Neural-network predictions for materials that may not exist.

ML-HSE06+SOC run on interface of InGaAs (43.75% In) with Si, coherently strained to (110)-oriented In0.012Al0.988As finished: estimated energy gap of the first layer = 0.8 eV
ML-HSE06+SOC run on AlAs/GaN on GaAs0.25P0.75(001) finished: estimated energy gap of the first layer = 1.8 eV
ML-HSE06+SOC run on interface of InP with In0.3125Ga0.6875As0.5Sb0.5, coherently strained to (001)-oriented GaAs finished: estimated energy gap of the first layer = 1.4 eV
ML-HSE06+SOC run on interface of AlAsSb (81.25% Sb) with Zn0.375Cd0.5Mg0.125S, coherently strained to (001)-oriented InP finished: estimated energy gap of the first layer = 1.3 eV
ML-HSE06+SOC run on In0.3125Al0.6875As0.1875P0.8125/In0.1875Ga0.8125As on GaAs0.4375Sb0.5625(110) finished: estimated energy gap of the first layer = 1.7 eV
ML-HSE06+SOC run on InAs0.6875P0.3125/Al0.625Ga0.375P0.3125Sb0.6875 on GaSb(001) finished: estimated energy gap of the first layer = 0.46 eV
ML-HSE06+SOC run on interface of MgSeTe (6.25% Te) with ZnMgSe (50% Zn), coherently strained to (001)-oriented InP finished: estimated energy gap of the first layer = 3.2 eV
ML-HSE06+SOC run on In0.1875Al0.6875Ga0.125As0.375P0.625/GaAs0.125P0.875 on GaAs(001) finished: estimated energy gap of the first layer = 2.0 eV
ML-HSE06+SOC run on interface of InAsP (62.5% P) with Hg0.375Cd0.625S0.625Te0.375, coherently strained to (110)-oriented GaSb finished: estimated energy gap of the first layer = 0.6 eV
ML-HSE06+SOC run on interface of SiGe (81.25% Ge) with SiGe (34.375% Ge), coherently strained to (001)-oriented Si finished: estimated energy gap of the first layer = 0.6 eV
ML-HSE06+SOC run on interface of InGaP (56.25% In) with GaAsP (12.5% P), coherently strained to (001)-oriented GaAs finished: estimated energy gap of the first layer = 1.9 eV
ML-HSE06+SOC run on interface of InP with In0.1875Al0.8125As0.5Sb0.5, coherently strained to (001)-oriented In0.75Al0.25As finished: estimated energy gap of the first layer = 1.2 eV
ML-HSE06+SOC run on interface of In0.9375Ga0.0625As0.25P0.75 with InAsP (37.5% P), coherently strained to (001)-oriented InP finished: estimated energy gap of the first layer = 1.1 eV
ML-HSE06+SOC run on In0.0625Al0.9375As0.25Sb0.75/InAs on In0.125Al0.875Sb(001) finished: estimated energy gap of the first layer = 1.3 eV
ML-HSE06+SOC run on GaAs0.8125P0.1875/In0.4375Al0.1875Ga0.375As0.5Sb0.5 on InP(001) finished: estimated energy gap of the first layer = 0.7 eV
ML-HSE06+SOC run on interface of InP with In0.625Al0.1875Ga0.1875As0.1875P0.8125, coherently strained to (001)-oriented In0.875Ga0.125P finished: estimated energy gap of the first layer = 1.4 eV